Values estimated by a neural network for materials that may not exist (not calculations).

crystal	space group	theory	result
TaMo2O8	Cm, No. 8	ML-r²SCAN+U	saturation magnetic polarisation J_s 0.023 T
Y3NiGe3	C2/m, No. 12	ML-DFT-r2SCAN	charge-current spin polarization P_j 17 %